Surrogate-model predictions

- film of bcc Nb(100) on L21 Co2MnGe(100): ML-predicted r2SCAN+rVV10 ideal work of separation 4.8 J m-2
- P6/mmm YB2(11-20) on Fm-3m NbN(100): ML-predicted r2SCAN+rVV10 ideal work of separation 2.4 J m-2
- film of perovskite Ti3AlN(100) on TiSi2(010) [Fddd]: ML-predicted r2SCAN+rVV10 ideal work of separation 2.8 J m-2
- film of B2 VTc(100) on tetragonal Hf2Si(101): ML-predicted r2SCAN+rVV10 ideal work of separation 4.5 J m-2